Machine-learning estimates, not calculations

## monoclinic HfO2, nearest-neighbor pair of Zr at a Hf site and Te substituting for O
ML-estimated HSE06 results
remark: shallow levels aren't counted
thermodynamic charge transition level (+6/+4) from the valence band: 0.89 eV

## alpha-quartz SiO2 in P3221, V_Si-Na_i complex
ML-predicted HSE06 results
remark: shallow levels aren't counted
energy of the -1/-2 transition above the valence band top: 4.41 eV

## alpha-Al2O3 in R-3c, Cl substituting for O and Sn at a site normally held by Al on neighbouring sites
ML-estimated HSE06 results
remark: shallow levels aren't counted
energy of the +2/0 transition above the valence band top: 5.12 eV

## 4H-SiC, Be on Si's site next to Ge on C's site
surrogate HSE06 results
remark: shallow levels aren't counted
transition level above valence band (-1/-2): 2.05 eV